Surrogate-model predictions

estimated HSE06 gives C migration by the interstitial mechanism in CdTe (F-43m) (zinc-blende, charge 0) a migration barrier of 0.81 eV.
ML-predicted r2SCAN predicts that In_i migration in cuprite Cu2O (charge state +3) has a migration barrier of 0.56 eV.
surrogate r2SCAN gives diffusion of the Bi_Si-V_Si complex in 3C-SiC (charge state -2) a migration barrier of 3.64 eV.
ML-r2SCAN predicts that Ti migration by the interstitial mechanism in ZrO2 (P42/nmc) (tetragonal, charge +2) has a migration barrier of 1.91 eV.